Properties predicted by machine learning for real and hypothetical materials (not first-principles results)

Calculations on a (100)-oriented surface of Ca5TeS4 [Pnma, orthorhombic] with ML-r2SCAN yield a valence band maximum below the vacuum level of 4.66 eV.
With ML-r2SCAN+rVV10, we obtain for a (010)-oriented surface of PaPdTlSe3 [Cmcm, orthorhombic] a valence band maximum below the vacuum level of 4.28 eV.
With ML-r2SCAN, we obtain for a (010)-oriented surface of Al2BeMgTe2As2 [P21/c, monoclinic] a valence band maximum below the vacuum level of 5.50 eV.
Calculations on a (10-13)-oriented surface of AlSc2N3 [P63/mmc, hexagonal] with ML-r2SCAN yield a valence band maximum below the vacuum level of 4.15 eV.